# Learned estimates of DFT results for materials that may not exist

ML-r2SCAN+rVV10 gives RhHgCd [Pmmm, No. 47] a formation energy from the elements of -0.09 eV/atom.
ML-r2SCAN with HSE06's shift gives a-Zr–In–Te (57 at.% Zr, 7 at.% In and 36 at.% Te) (remark: a learned potential made the glass; this method failed a lab check) an estimated Tauc optical gap of 2.22 eV.
ML-r2SCAN+rVV10 gives La₂SnO₅ [Pccn, No. 56] a bulk modulus of 122 GPa.
ML-r2SCAN gives Nb₃HgC₂ [P6₃/mmc, No. 194] an estimated band gap Eg of 0.00 eV.
ML-r2SCAN+rVV10 gives the interface between RuAl(110) and LiTaO₃(101̄0) (remark: this method failed a lab check) an interfacial cleavage energy of 1.33 J/m2.
ML-HSE06 gives F incorporated on the S sublattice in BaB₂S₆ [Cmce, No. 64] (remark: further charges may be stable) a (0/+) donor level above the valence band of 1.11 eV.
ML-r2SCAN+rVV10 with HSE06 band edges gives Nb on W's site in W2SeS3 [Pm] (remark: further charges may be stable) a (-/0) acceptor level above the valence band of 0.06 eV.
ML-r2SCAN gives Co in Ti at 650 K a segregation free energy at grain boundaries (ΔF_seg) of -0.66 eV.
ML-PBEsol predicts that Ba3Cu3As2 [R-3m] has an intrinsic resistivity at 300 K of 88 uOhm cm.
ML-r2SCAN+rVV10 predicts that a (100)-oriented surface of Pd₂AgBi [Pmma, No. 51] has a surface energy of 1.08 J/m2.
ML-r2SCAN with HSE06 band edges predicts that Mg incorporated on the Al sublattice in Ga₃AlO₆ [R3̄, No. 148] (Δμ at the growth limit of lowest defect ΔHf) (remark: further charges may be stable) has an E_form (EF at midgap) of 0.85 eV.
ML-r2SCAN gives Bi3O2Cl5 [Pnnm] an electron effective mass m* of 0.63 m0.
ML-r2SCAN+rVV10 predicts that a neutral Te-site vacancy in NaBaSr₂GaSbAsTe₂ [P2₁/c, No. 14] (Te-rich chemical potentials) has an E_form of 4.50 eV.
ML-r2SCAN gives amorphous Zr93Al7 (remark: a learned potential made the glass) an energy of formation ΔEf of 0.06 eV/atom.
ML-r2SCAN+U predicts that Mg₄LaAg₃O₁₂ [R3̄m, No. 166] has an estimated band gap Eg of 0.00 eV.
ML-r2SCAN+rVV10 predicts that Na₃CdBr₅ [I4̄m2, No. 119] has an electron effective mass m* of 0.41 m0.